Estimates, from a fitted model

ML-estimated Debye temperature [K]:
Bi$_{3.79}$S$_{2.7}$Se$_{0.3}$ 162
Pnma CuH2 410
CaYb$_{6}$Ag$_{21}$ 191
CuAl$_{0.54}$Ga$_{0.46}$Te$_{2}$ 230
LaFePO0.98H0.02 359
Ti$_{2.4}$AlCr$_{0.6}$Te$_{2}$ 286
Cd$_{0.9}$Zn$_{0.1}$Te$_{0.97}$Se$_{0.03}$ 166
PrMn$_{2}$Ni$_{4}$BC 380